Calculated results with some random noise added

| Crystal | Space group | System | Method | Binding energy (positive if they attract) (F_O(+1) + N_O(-1) → F_O–N_O(0)) [eV] |
|---|---|---|---|---|
| o-HfO<sub>2</sub> | Pca2<sub>1</sub> | F incorporated on the O sublattice paired with N incorporated on the O sublattice | approximate hybrid DFT (HSE06) | 0.24 |